Estimates, from a fitted model

# ML-estimated band gap [electronvolts]; ML-estimated melting point [kelvin]
Mo0.24W0.76S2, 2.07, 1587
Sn0.99Y0.01O2, 3.88, 2175
CuAl0.96Ga0.04O2, 3.45, 1896
KPrSiS4, 3.53, 1335
GeNb0.42Se1.58O6, 3.96, 968
Ge6H2O13, 4.93, 1174
Lu0.42Nd0.58VO4, 3.56, 1996
BiSeCl0.5I0.5 (Pnma), 1.38, 811
As4O7, 4.27, 607
Te1.22WSe0.78, 0.90, 1466
Sr4Ir3TiO12, 0.51, 1789
K3ScBi4S9, 1.32, 1134
In2FeS3.2Se0.8 (Fd-3m), 1.33, 1358
CuIn0.93Ga0.07S2, 1.53, 1337
SbAs0.95Ti0.05PbS4 (P2_1/c), 1.68, 795
LiSnAsS4, 2.09, 766
TlHoSe2, 1.50, 1564
Gd0.8H3La0.2, 2.38, 1322
Zr3Be2Zn6Se2S12, 2.22, 1486
LaAg2P2S7, 2.61, 1084
CsBaCl3, 7.68, 1071
Ba0.25Sr1.75Si, 0.98, 1411
AgAsO2, 2.87, 809
GaAs0.25P0.75 (P6_3mc), 2.12, 1536
Pb2AuF7, 2.98, 747
Fe7I8Bi10O18, 1.75, 1113
Pd0.92Pt0.08O2, 0.75, 1297
SrFe2Se3, 0.32, 1345
CsSiBiSe4, 1.61, 950
Sb0.6Te3As1.4, 0.54, 722
K2Pd3S6Sn, 1.50, 984
NaCd4Ga5Se12, 2.26, 1151